compound & space group & functional & real permittivity ε′ at 633 nm \\
\hline
LaIrAl$_{4}$Si$_{2}$ & P4/mmm & ML-r2SCAN meta-GGA & 1.6 \\